Estimates for ideal, clean interfaces

estimated r²SCAN+rVV10 gives hexagonal SrAgP(0001) deposited on cubic BN(111)B a work of separation W_sep of 1.73 J/m2.
estimated r²SCAN+rVV10 gives cubic TaC(100) deposited on cubic GaN(110) (remark: this method failed a lab check: work of separation) a work of separation W_sep of 2.41 J/m2.
estimated r²SCAN+rVV10 gives Pd(001) deposited on α-silicon nitride-structured Si3N4(0001) (remark: this method failed its lab check) a work of separation W_sep of 2.14 J/m2.
estimated r²SCAN+rVV10 predicts that Fd-3m ZnGa2O4(100) on I-42m Cu2CdGeSe4(001) has a work of separation W_sep of 0.96 J/m2.
estimated r²SCAN+rVV10 predicts that 413 MAX phase AlTi4N3(0001) deposited on rhombohedral Ba2BiSbO6(01-12) (remark: this method failed a lab check: work of separation) has a work of separation W_sep of 1.86 J/m2.
estimated r²SCAN+rVV10 predicts that Pm-3m YMg(100) on Pm-3m TiRu(100) has a work of separation W_sep of 3.68 J/m2.
estimated r²SCAN+rVV10 predicts that monoclinic Hf2Te(100) deposited on monoclinic TaTe2(20-1) has a work of separation W_sep of 1.15 J/m2.
estimated r²SCAN+rVV10 predicts that hexagonal WC(10-10) deposited on cubic PtAl(110) has a work of separation W_sep of 3.15 J/m2.
estimated r²SCAN+rVV10 gives cubic Fe4N(111) deposited on hexagonal BaAgP(0001) (remark: this method failed a lab check: work of separation) a work of separation W_sep of 0.93 J/m2.
estimated r²SCAN+rVV10 gives P4/nmm Ba2OTe(001) on I-42d SiO2(001) a work of separation W_sep of 1.67 J/m2.
estimated r²SCAN+rVV10 predicts that orthorhombic PtGe2(010) deposited on monoclinic CaGa4O7(100) (remark: this method failed a lab check: work of separation) has a work of separation W_sep of 1.52 J/m2.
estimated r²SCAN+rVV10 predicts that P-3m1 TiSe2(0001) on P42/mnm NiF2(100) (remark: this method failed a lab check: work of separation) has a work of separation W_sep of 0.3 J/m2.
estimated r²SCAN+rVV10 gives Cmcm CaAg(010) on Pnma SrCaSi(001) (remark: this method failed a lab check: work of separation) a work of separation W_sep of 0.97 J/m2.
estimated r²SCAN+rVV10 predicts that hexagonal SrPd5(10-10) deposited on orthorhombic PdGe(111) has a work of separation W_sep of 3.49 J/m2.
estimated r²SCAN+rVV10 predicts that tetragonal Mo3B2(201) deposited on rutile RuO2(100) has a work of separation W_sep of 3.98 J/m2.
estimated r²SCAN+rVV10 gives cubic YP(100) deposited on orthorhombic Sr3P4(110) (remark: this method failed a lab check: work of separation) a work of separation W_sep of 0.77 J/m2.